Rough figures, taken from calculations and perturbed at random.

With exchange and correlation described by approximate HSE06 hybrid DFT, the metastable (6+/5+) thermodynamic transition level below the conduction band edge for C on O's site next to Mg on Zr's site in monoclinic ZrO2 (P21/c) (remark: the host may rearrange around C_O–Mg_Zr(+6); C_O–Mg_Zr(+6) may not be converged) is 4.17 eV.
Based on approximate r2SCAN+rVV10 with HSE06 band edges, the valence band step from the top layer to the bottom layer for PtSTe on Mo0.75W0.25Se2 (remark: this method failed a lab check: barrier for holes) is estimated at -0.86 eV.
The conduction band step from the substrate to the film obtained with approximate r2SCAN+rVV10 with HSE06 band edges for the HgCdTe2(001) (P-4m2) [zincblende (100)]/SrZrO3(100) (Pm-3m) interface is -2.60 eV.
We report the approximate r2SCAN+rVV10 with HSE06 band edges ΦBn for TiAlN2(001) (P4/mmm) [rock salt (100)]/GeTe(100) (Fm-3m) (remark: this method failed a lab check: a barrier's change between two metals on one substrate) as about 0.07 eV.
Method: approximate r2SCAN+rVV10; property: rigid work of separation; structure: 1L-PdSe2 in contact with IrTe2; value: 0.61 J/m^2.
Question: For a Σ3(112) grain boundary in W with C in hole 1, in a 2-fold cell, what is the grain boundary segregation energy per defect in approximate r2SCAN meta-GGA? Answer: about -2.06 eV.
The approximate HSE06 hybrid DFT data give the binding energy Eb (Ca_Al[0] + Mg_Al[0] -> (Ca_Al-Mg_Al)[0], energy released on pairing) for the Mg_Al-Ca_Al complex in aluminium nitride as about 0.9 eV.
We consider As migration by the interstitial mechanism in HfZrO4 (Pc, ordered ferroelectric, charge -1), for which the approximate HSE06 hybrid DFT E_mig along [0 0 1] is 0.62 eV.
For a system consisting of Pd interstitial migration in rhombohedral yttrium oxide fluoride (#166, q=0), the approximate r2SCAN meta-GGA upper limit of the migration energy for three-dimensional diffusion is about 2.31 eV.
Using approximate r2SCAN+rVV10 with HSE06 band edges, we find that the valence band step from the substrate to the film for the Cs2HgO2(001) (I4/mmm)/Ba4Sb2O(001) (I4/mmm) interface is -2.45 eV.
The approximate r2SCAN+rVV10 with HSE06 band edges data give the valence band step from the substrate to the film for Amm2 BaTiO3(100) on F-43m ZnTe(100) as about -2.78 eV.
Based on approximate r2SCAN+rVV10 with HSE06 band edges, the ΦBn for Cmcm V2B3(010) on F-43m AlSb(110) (remark: this method failed a lab check: a barrier's change between two metals on one substrate) is estimated at 1.1 eV.
